Output of a DFT surrogate for possibly hypothetical materials (not calculations):

| Formula | Functional | Remark | Hole barrier from the first layer into the second [eV] |
|---|---|---|---|
| KNbO3/SrHfO3 on La0.5Bi0.5LuO3(001) | an ML model of a dielectric-dependent hybrid+SOC | this method failed a lab check | 0.7 |
| BaZrO3/PbSnO3 on PbSnO3(001) | an ML model of a dielectric-dependent hybrid+SOC | this method failed a lab check | -0.9 |
| CaSnO₃/PbZrO₃ interface, strained to LaAl₀.₂₅Sc₀.₇₅O₃ (001) | an ML model of a dielectric-dependent hybrid+SOC | this method failed a lab check | -1.6 |
| β-Al0.25Ga1.75O3/β-Al0.75In0.5Ga0.75O3 on β-In0.25Ga1.75O3(010) | an ML model of a dielectric-dependent hybrid+SOC | this method failed a lab check | 0.0 |
| YScO₃/YIn₀.₇₅Al₀.₂₅O₃ interface, strained to LaGaO₃ (001) | an ML model of a dielectric-dependent hybrid+SOC | this method failed a lab check | -0.1 |
| β-Al1.25Ga0.75O3/β-Ga2O3 on β-Ga2O3(−201) | an ML model of a dielectric-dependent hybrid+SOC | this method failed a lab check | -0.3 |
| BiSc₀.₅Al₀.₅O₃/CaGeO₃ interface, strained to Sr₀.₅Ca₀.₅HfO₃ (001) | an ML model of a dielectric-dependent hybrid+SOC | this method failed a lab check | 0.7 |
| β-Al1.25Ga0.75O3/β-Ga2O3 on β-Al0.25Ga1.75O3(010) | an ML model of a dielectric-dependent hybrid+SOC | this method failed a lab check | -0.1 |
| CaSnO₃/AgSbO₃ interface, strained to Ba₀.₅Sr₀.₅HfO₃ (001) | an ML model of a dielectric-dependent hybrid+SOC | this method failed a lab check | -1.2 |
| β-Ga₁.₅In₀.₅O₃/β-Ga₁.₅Al₀.₅O₃ interface, strained to β-Al₀.₂₅Ga₁.₇₅O₃ (001) | an ML model of a dielectric-dependent hybrid+SOC | this method failed a lab check | 0.1 |
| Sr0.5Pb0.5SnO3/LaAl0.5Y0.5O3 on PrScO3(001) | an ML model of a dielectric-dependent hybrid+SOC | this method failed a lab check | 0.5 |
| PbHf₀.₇₅Zr₀.₂₅O₃/KTaO₃ interface, strained to KNbO₃ (001) | an ML model of a dielectric-dependent hybrid+SOC | this method failed a lab check | 0.9 |